Predictions of a model fitted to DFT for real and hypothetical materials (not calculations)

| formula | symmetry | theory | remark | result |
|---|---|---|---|---|
| rhombohedral Co3BeSi4 | R-3m | ML-r²SCAN | - | shear modulus 92 GPa |
| crystalline IrTc on amorphous HfO2 with 4.5 O/nm² between them | - | ML-r²SCAN | a learned potential made the glass | unrelaxed work of separation 2.23 J m⁻² |